Within ML-HSE06, on the structure from r2SCAN+U, Sm3FeSr2O8 [No. 4] is found to have an ion-clamped dielectric constant of 3.9.